# Estimates from a network trained on simulations for possibly hypothetical materials (not simulated directly)

formula & symmetry & case & theory & remark & result \\
\hline
orthorhombic Sb2MoN3(101) slab & Immm & - & ML-r²SCAN & - & work function 4.26 eV \\
triclinic BaEr2Si2O7F2 & P-1 & vacancy on the Si sublattice & ML-HSE06 & further charges may be stable; 4f levels left out & transition level above valence band (+1/0) 1.82 eV \\